Every entry in this file is a machine-learned estimate of what the listed functional would return, not a calculated or measured result. Some random noise has been added.

We consider CuAu(101) bonded to Cu2O(111) with 1.3e15 Cl atoms per square centimetre in between (remark: this method failed a lab check: a work of adhesion's change between two substrates), for which the ML-predicted r2SCAN+rVV10 work of separation (relaxed, with the impurity staying on whichever surface gives the lower energy) is about 1.7 J m⁻².
At the ML-predicted r2SCAN+rVV10 level, the relaxed interfacial work of separation for NaCl(001) covered first with an amount of Al equivalent to 0.70 ML and then with Ta(110) (remark: this method failed a lab check: a work of adhesion's change between two substrates) is 0.71 J m⁻².
The ML-predicted r2SCAN+rVV10 functional places the film-substrate work of separation (including relaxation, with the impurity remaining on the surface where it is more stable) for the Ir(111)-on-polar orthorhombic hafnia-structured HfO2(110) interface carrying an amount of H equivalent to 0.18 ML (remark: this method failed a lab check: a work of adhesion's change between two substrates) at 1.5 J m⁻².
Within ML-predicted DFT-r2SCAN, the impurity-modified work of separation for MoO2(010) coated with Nb(110), with a sheet density of 6.8e14 Ti atoms per cm² at the boundary (remark: not checked against measurements) comes to 2.45 J m⁻².
In the case of a layer of Sb(0001) on a substrate of Si-terminated W5Si3(110) with an amount of Cl equivalent to 1.12 ML sandwiched between them (remark: this method has passed no lab check, and failed one on pairs that react), the relaxed work of separation (impurity left on the energetically preferred surface) from ML-predicted r2SCAN+rVV10 is 0.5 J m⁻².
Modelling Cu3Au(111)/rutile-structured TiO2(110) with 1.3e15 S atoms per square centimetre between film and substrate (remark: not checked against measurements) with ML-predicted DFT-r2SCAN, one finds that the relaxed work of separation is about 0.3 J m⁻².
The ML-predicted DFT-r2SCAN result for the relaxed work of separation of Mg(0001)/YF3(010) with 8.1 atoms of Al per square nanometre between film and substrate (remark: not checked against measurements) is 0.4 J m⁻².
Density functional theory with ML-predicted r2SCAN+rVV10 puts the relaxed interfacial work of separation for Cu(111) on Sr-terminated SrZrO3(101) with B at 0.17 monolayer coverage trapped beneath the film (remark: this method failed a lab check: a work of adhesion's change between two substrates) at 1.9 J m⁻².
The entry for rock salt-structured TaN(110) coated with CuAu(101), with 8.6e14 Cl atoms per square centimetre at the boundary (remark: this method has passed no lab check, and failed one on pairs that react) records the ML-predicted r2SCAN+rVV10 relaxed work of separation as 1.1 J m⁻².
